Compound; Space group; Case; Method; Remark; Result
Sc6NiAs5; C2/m; -; ML-DFT-r2SCAN; -; shear modulus 56 GPa
orthorhombic TaNi3 (010)/tetragonal ZrAl3 (001), lattice match 2; -; -; ML-r2SCAN+rVV10; this method failed a lab check; work of separation 4.7 J/m²
InZr2SiS2; P-3m1; (11-20) surface; ML-DFT-r2SCAN; -; surface energy 0.8 J/m²
hexagonal BN; No. 194; boron-on-nitrogen antisite; ML-DFT-HSE06; further charges may be stable; transition level above valence band (+1/0) 1.0 eV